Estimated by a model fitted to DFT

crystal & space group & case & theory & result \\
\hline
alpha-Al2O3 & R-3c & Ga on Al's site next to interstitial Mn & surrogate HSE06 & binding energy (isolated defects minus complex) for EF at midgap 0.17 eV \\
indium gallium zinc oxide & P2/m, no. 10 & complex formed by O on the Zn site and P substituting for Zn (OZn–PZn), an ordered alloy & ML-HSE06 & binding energy (isolated defects minus complex) for O_Zn^• + P_Zn^••• -> (O_Zn–P_Zn)^•••• -0.03 eV \\
β-gallium sesquioxide & C2/m, no. 12 & complex formed by Fe substituting for Ga and Si substituting for Ga (FeGa–SiGa) & ML-predicted HSE06 & binding energy (isolated defects minus complex) for neutral pair from neutral constituents 0.86 eV \\
magnesium monoxide & Fm-3m, no. 225 & complex formed by As substituting for Mg and a vanadium interstitial defect & ML-predicted HSE06 & binding energy (isolated defects minus complex) for neutral pair from neutral constituents 3.14 eV \\
2H-tungsten(IV) selenide & - & complex formed by Mg substituting for W and S substituting for Se (MgW–SSe) & surrogate HSE06 & binding energy (isolated defects minus complex) for Mg_W′ + S_Se^× -> (Mg_W–S_Se)′ 0.4 eV \\
zircon-type ZrSiO4 & - & complex formed by Ca substituting for Zr and Mg substituting for Zr (CaZr–MgZr) & ML-predicted HSE06 & binding energy (isolated defects minus complex) for neutral pair from neutral constituents 0.92 eV \\
wurtzite zinc monoxide & P63mc, no. 186 & complex formed by Mg substituting for Zn and Mg substituting for Zn (MgZn–MgZn) & surrogate HSE06 & binding energy (isolated defects minus complex) for Mg_Zn^× + Mg_Zn^× -> (Mg_Zn–Mg_Zn)^× -0.01 eV \\
4H-SiC & P63mc & Ge on Si's site next to interstitial Be & surrogate HSE06 & binding energy (isolated defects minus complex) for Ge_Si^× + Be_i^× -> (Ge_Si–Be_i)^× 0.03 eV \\
β-trisilicon tetranitride & - & complex formed by Zr substituting for Si and a Na interstitial defect (Zr_Si–Na_i) & ML-estimated HSE06 & binding energy (isolated defects minus complex) for Zr_Si′ + Na_i^• -> (Zr_Si–Na_i)^× 1.02 eV \\
Cu2O & Pn-3m & C on O's site next to W on Cu's site & ML-HSE06 & binding energy (isolated defects minus complex) for C_O′ + W_Cu^• -> (C_O–W_Cu)^× 1.43 eV \\
cubic diamond (carbon) & - & complex formed by a P substitutional and a F interstitial defect (P_C–F_i) & surrogate HSE06 & binding energy (isolated defects minus complex) for EF at midgap 0.97 eV \\
c-elemental silicon & - & complex formed by a Na substitutional and a Zn substitutional (NaSi–ZnSi) & ML-estimated HSE06 & binding energy (isolated defects minus complex) for Na_Si^× + Zn_Si^× -> (Na_Si–Zn_Si)^× 1.96 eV \\
C-type yttrium sesquioxide & - & complex formed by Nb substituting for Y and Ta substituting for Y (NbY–TaY) & ML-HSE06 & binding energy (isolated defects minus complex) for neutral pair from neutral constituents 0.43 eV \\
ferroelectric orthorhombic hafnium(IV) oxide & - & complex formed by Be substituting for Hf and Fe substituting for Hf (BeHf–FeHf) & estimated HSE06 & binding energy (isolated defects minus complex) for neutral pair from neutral constituents 0.9 eV \\
3C-gallium monophosphide & - & complex formed by a P monovacancy and a C interstitial defect (V_P–C_i) & surrogate HSE06 & binding energy (isolated defects minus complex) for V_P′ + C_i′ -> (V_P–C_i)′′ 2.03 eV \\
wurtzite GaN & P63mc & C on N's site next to Y on Ga's site & estimated HSE06 & binding energy (isolated defects minus complex) for C_N^••• + Y_Ga^× -> (C_N–Y_Ga)^••• 0.8 eV \\
monoclinic ZrO2 & P21/c & Te on O's site next to Te on O's site & estimated HSE06 & binding energy (isolated defects minus complex) for Te_O^•• + Te_O^•••• -> (Te_O–Te_O)^•••••• 0.33 eV \\
rutile TiO2 & P42/mnm & Ga on Ti's site next to interstitial Na & ML-estimated HSE06 & binding energy (isolated defects minus complex) for Ga_Ti′ + Na_i^• -> (Ga_Ti–Na_i)^× 0.16 eV \\
cubic gallium monoarsenide & - & complex formed by Si substituting for Ga and Te substituting for As (SiGa–TeAs) & ML-HSE06 & binding energy (isolated defects minus complex) for Si_Ga^• + Te_As^• -> (Si_Ga–Te_As)^•• -0.51 eV \\
zinc-blende SiGe & - & complex formed by Ta substituting for Si and a F interstitial defect (Ta_Si–F_i), an ordered alloy & ML-estimated HSE06 & binding energy (isolated defects minus complex) for Ta_Si^• + F_i^• -> (Ta_Si–F_i)^•• 0.17 eV \\
tetragonal SrTiO3 & I4/mcm & Ta on Sr's site next to interstitial H & surrogate HSE06 & binding energy (isolated defects minus complex) for neutral pair from neutral constituents 0.26 eV \\
bixbyite diindium trioxide & Ia-3, no. 206 & complex formed by N substituting for O and a K interstitial defect (N_O–K_i) & estimated HSE06 & binding energy (isolated defects minus complex) for N_O^••• + K_i^• -> (N_O–K_i)^•••• -1.02 eV \\
disilicon dinitride oxide & Cmc21, no. 36 & complex formed by C substituting for O and I substituting for O (CO–IO) & ML-estimated HSE06 & binding energy (isolated defects minus complex) for C_O^• + I_O^• -> (C_O–I_O)^•• 0.36 eV \\
rutile tin(IV) oxide & P42/mnm, no. 136 & complex formed by N substituting for O and a Cu interstitial defect (N_O–Cu_i) & surrogate HSE06 & binding energy (isolated defects minus complex) for N_O^•• + Cu_i^•• -> (N_O–Cu_i)^•••• -0.61 eV \\